All values below are estimates from a machine-learned model of what the named method would give, not calculations or measurements. Some random noise has been added.

[estimated HSE06] The overall binding energy for a dopant-vacancy complex of composition Sn2SbV in Si (remark: all defects neutral) is about 3.4 eV.
Our estimated r2SCAN+rVV10 estimate of the work of adhesion (energy per area to part the interface into relaxed surfaces, leaving the impurity where the energy is lower) for Cu(001)/TiN(001) (rock salt structure) with 2.5e14 B atoms per square centimetre between film and substrate (remark: this method has passed no lab check, and failed one on pairs that react) is about 2.5 J/m2.
In estimated HSE06, the neutral-pair binding energy associated with the F_O substitutional defect and Fe on the In sublattice in adjacent positions in the In2O3 (Ia-3) lattice is 0.3 eV.
Next is the Ag(001)/SnO2(101) (rutile structure) stack with 4.3 Cl atoms per square nanometre between the layers (remark: not checked against measurements), where estimated r2SCAN puts the relaxed separation energy per unit area at about 0.36 J/m².
Going by estimated HSE06, the pair stabilization energy (energy saved by combining two neutral defects into a neutral complex) for the 1NN complex of an interstitial S atom with F on the O sublattice in Al2O3 (R-3c) should be about 2.94 eV.
